These calculated values have been blurred a little, so none is exact

Within approximate HSE06, a S_O substitution next to a S_O substitution in monoclinic HfO2 in P21/c (remark: a level of S_O–S_O may be missing) is found to have a fixed-charge binding energy for S_O(-1) + S_O(0) → S_O–S_O(-1) of 0.4 eV.
Within approximate HSE06, a complex of Al on the Si site and interstitial O in diamond cubic Si in Fd-3m is found to have a +1/-1 transition level relative to the CBM (downward) of 0.98 eV.
Within approximate HSE06, a vacancy on the Si sublattice next to substitutional C on the Si site in 4H-SiC (remark: C_Si–v_Si can rearrange into a lower defect) is found to have a ε(-2/-3) − E_V of 3.22 eV.